Calculated results with some random noise added

wurtzite AlN (P63mc), substitutional Zr on the Al site and the Zr-on-Al substitution side by side
functional: approximate HSE06
ε(+2/+1) referenced to the valence band edge: 3.74 eV

hafnon (HfSiO4), Y substituting for Hf with P at a site normally held by Si as its nearest neighbour
functional: approximate HSE06
binding energy with pair and constituents neutral: 7.29 eV

silicon, Ga-on-Si substitution next to the Mn interstitial
functional: approximate HSE06
energy lowering upon pairing, Ga_Si(-1) + Mn_i(+1) → Ga_Si–Mn_i(0): 0.64 eV

theta-Al2O3 (C2/m), nearest-neighbor pair of a missing aluminum atom and nitrogen at an oxygen site
functional: approximate HSE06
remark: N_O–v_Al can rearrange into a lower defect
transition level above valence band (+1/0): 2.56 eV

4H-SiC, B_Si-Mg_Si complex
functional: approximate HSE06
remark: B_Si–Mg_Si can rearrange into a lower defect
binding energy associated with B_Si(-1) + Mg_Si(-1) → B_Si–Mg_Si(-2): -0.17 eV

α-quartz SiO2, substitutional Ga on the Si sublattice beside C substituting for O
functional: approximate HSE06
remark: C_O–Ga_Si(-3) may not be converged; C_O–Ga_Si can rearrange into a lower defect
-2/-3 thermodynamic level (from VBM): 6.72 eV

Sc2O3, interstitial Pt in the +2 charge state, bixbyite
functional: approximate r2SCAN
migration enthalpy (in all three dimensions): 0.84 eV

alpha-Ge, C occupying one Ge site in the first coordination shell of N on the Ge sublattice
functional: approximate HSE06
complex binding energy, C_Ge(0) + N_Ge(-1) + 2 e⁻ → C_Ge–N_Ge(-3): 0.95 eV

zinc-blende GaP, one Si atom in place of a host Ga atom and Si at a site normally held by Ga on neighbouring sites
functional: approximate HSE06
charge-conserving binding energy for Si_Ga(+1) + Si_Ga(+1) → Si_Ga–Si_Ga(+2): -0.34 eV

ZrSiO4 (I41/amd), vacancy-assisted Cl on O sites (with V_O) in the +1 charge state, zircon-type
functional: approximate r2SCAN
remark: At the highest saddle the closed shell isn't the lowest electronic state
migration barrier (in all three dimensions): 3.74 eV

monoclinic HfO2, O vacancy
functional: approximate HSE06
transition level above valence band (+2/+1): 4 eV

InGaZnO4 (P2/m), W_In-O_i complex, an ordered alloy
functional: approximate HSE06
remark: the host may rearrange around W_In–O_i(0)
transition level above valence band (+1/0): 3.2 eV

Hf0.5Zr0.5O2 in hafnia's polar orthorhombic form, with Hf and Zr in alternate (001) planes, La substituting for Hf next to a La atom occupying a Zr site
functional: approximate HSE06
remark: the host may rearrange around La_Hf–La_Zr(+1); the host may rearrange around La_Hf(+1)
binding energy (positive if they attract) (La_Hf(+1) + La_Zr(0) → La_Hf–La_Zr(+1)): 0.96 eV

wurtzite GaN, cadmium atom occupying a gallium site paired with zinc replacing a gallium atom
functional: approximate HSE06
energy released by the reaction Cd_Ga(0) + Zn_Ga(-1) → Cd_Ga–Zn_Ga(-1): 0.42 eV

beta-Ga2O3, calcium substituting for gallium paired with a gallium interstitial
functional: approximate HSE06
energy lowering upon pairing, Ca_Ga(-1) + Ga_i(+1) → Ca_Ga–Ga_i(0): 0.98 eV

zinc-blende SiGe (F-43m), nearest-neighbor pair of a F_i interstitial and the silicon vacancy, an ordered alloy
functional: approximate HSE06
remark: v_Si–F_i(0) can rearrange into a lower defect; F_i(+1) can rearrange into a lower defect; F_i can rearrange into a lower defect
complex binding energy for total charge 0: 1.88 eV

cubic BN, vacancy of B next to interstitial H
functional: approximate HSE06
binding energy with pair and constituents neutral: 7.22 eV

MgO, -1 state of vacancy-mediated Sc_Mg (V_Mg partner), rock-salt
functional: approximate HSE06
migration energy (in all three dimensions): 3.32 eV

Si2N2O (Cmc21), Al_Si-V_O pair
functional: approximate HSE06
remark: at or just beyond a band edge in HSE06
ε(-1/-2) above the valence band maximum: 6.81 eV

wurtzite ZnO, F_O-Na_Zn complex
functional: approximate HSE06
remark: a level of Na_Zn may be missing
pair binding energy for a Fermi level at the conduction band's bottom: 1.08 eV

Y2O3 (Ia-3), vacancy-assisted Zr on Y sites (with V_Y) [-2], bixbyite
functional: approximate r2SCAN
migration enthalpy (in all three dimensions): 3.8 eV

In2O3 (Ia-3), vacancy-mediated zinc diffusion, bixbyite, on In's site, paired with a vacancy of In, charge -4
functional: approximate r2SCAN
remark: The guest and the vacancy have formal charges of one sign, so they may repel, and be kept together only by the definition
hopping barrier for long-range diffusion (in all three dimensions): 2.51 eV

anatase TiO2, complex of Y at a site normally held by Ti and substitutional Nb on the Ti site at nearest-neighbour separation
functional: approximate HSE06
remark: the host may rearrange around Nb_Ti–Y_Ti(+2)
location of ε(+2/+1) above the valence band edge: 0.62 eV

monoclinic ZrO2, interstitial B atom, q = +3
functional: approximate r2SCAN
activation energy for migration (along [0 0 1]): 0.53 eV